Surrogate-model predictions

ML-predicted r2SCAN+rVV10 run on cubic K2PtCl6(111) deposited on cubic RbBr(100) finished: ideal work of separation (W_sep) = 0.23 J m-2
ML-predicted r2SCAN+rVV10 run on tetragonal V5Si3(100) deposited on cubic CaO(100) (remark: this method failed a lab check: work of separation) finished: ideal work of separation (W_sep) = 2.53 J m-2
ML-predicted r2SCAN+rVV10 run on monoclinic ZnWO4(010) deposited on trirutile ZnSb2O6(100) finished: ideal work of separation (W_sep) = 0.76 J m-2
ML-predicted r2SCAN+rVV10 run on fcc Pt(110) deposited on rhombohedral BaSiF6(11-20) (remark: this method failed a lab check: work of separation) finished: ideal work of separation (W_sep) = 0.42 J m-2
ML-predicted r2SCAN+rVV10 run on Fm-3m Ca(100) on R-3c PrAlO3(01-12) (remark: this method failed a lab check: work of separation) finished: ideal work of separation (W_sep) = 1.39 J m-2
ML-predicted r2SCAN+rVV10 run on β-Ta2N(0001) deposited on L12 NbRh3(111) finished: ideal work of separation (W_sep) = 5.74 J m-2
ML-predicted r2SCAN+rVV10 run on rock-salt CdO(100) deposited on orthorhombic Cs2P3(111) finished: ideal work of separation (W_sep) = 0.44 J m-2
ML-predicted r2SCAN+rVV10 run on L12 Ni3Si(110) deposited on orthorhombic BaPd(010) finished: ideal work of separation (W_sep) = 2.07 J m-2
ML-predicted r2SCAN+rVV10 run on rhombohedral Pd20Te7(01-12) deposited on hexagonal Pt2Si3(10-10) finished: ideal work of separation (W_sep) = 2.54 J m-2
ML-predicted r2SCAN+rVV10 run on hexagonal Zn(0001) deposited on TiSi2(010) [Fddd] finished: ideal work of separation (W_sep) = 1.97 J m-2
ML-predicted r2SCAN+rVV10 run on rhombohedral MgPdF6(0001) deposited on tetragonal Bi2O2Se(103) finished: ideal work of separation (W_sep) = 0.92 J m-2
ML-predicted r2SCAN+rVV10 run on cubic ScPt3(111) deposited on rhombohedral SnSb2Te4(0001) (remark: this method failed a lab check: work of separation) finished: ideal work of separation (W_sep) = 1.5 J m-2
ML-predicted r2SCAN+rVV10 run on C15 YRh2(110) deposited on monoclinic BiVO4(010) (remark: this method failed a lab check: work of separation) finished: ideal work of separation (W_sep) = 2.35 J m-2
ML-predicted r2SCAN+rVV10 run on P63/mmc Ti(10-11) on I4/mmm Pt2Si(101) finished: ideal work of separation (W_sep) = 4.2 J m-2
ML-predicted r2SCAN+rVV10 run on Fm-3m Au(111) on Pbcn W2C(111) finished: ideal work of separation (W_sep) = 3.4 J m-2
ML-predicted r2SCAN+rVV10 run on sulvanite-type Cu3VSe4(100) deposited on cubic GaP(100) finished: ideal work of separation (W_sep) = 1.14 J m-2